Machine-learned estimates follow: all values approximate what the named method would give, and none is a calculation or measurement. Some random noise has been added.

The value we adopt for the ML-estimated r2SCAN segregation energy (energy change on moving the dopant from inside the semiconductor to its most stable interface site) of interstitial carbon at the interface between sodium and germanium (110) (remark: an idealized interface) is -1.7 eV.
In the ML-estimated r2SCAN description of an overlayer of indium (101) on B-terminated aluminium diboride-type tantalum diboride (0001) with nitrogen at a coverage of 1.00 ML at the buried interface (remark: not checked against measurements), the relaxed work of separation (impurity left on the energetically preferred surface) is about 0.3 J m⁻².
Within the ML-estimated HSE06 approximation, the trap binding energy (last interstitial only, all species neutral, positive if trapped) for the complex formed when interstitial boron joins a vacancy with one B on neighbouring lattice sites in Ge takes the value about 5.5 eV.
[ML-estimated HSE06] The overall binding energy for a complex of one vacancy and two Te and one Mg on adjoining lattice sites in diamond cubic Si (remark: all defects neutral) is about 8.11 eV.
The interfacial work of separation (both surfaces relaxed, impurity retained by the one that binds it more strongly) for tungsten (110) on rock salt-type titanium carbide (001) with carbon at a dose of 7.1e14 cm^-2 trapped beneath the film (remark: this method has passed no lab check, and failed one on pairs that react), according to ML-estimated r²SCAN+rVV10, is 3.5 J m⁻².
ML-estimated HSE06 | a dopant-vacancy complex of composition Se2V in diamond cubic Si (Fd-3m) after capturing the B_i defect | attachment energy (one extra neutral interstitial joining a neutral cluster, positive if bound) | 3.58 eV
